Surrogate-model predictions

- α-Al2O3 (R-3c), As on O's site next to Cl on O's site: ML-estimated DFT-HSE06 binding energy (positive if they attract) (As_O(-1) + Cl_O(+1) → As_O–Cl_O(0)) 0.85 eV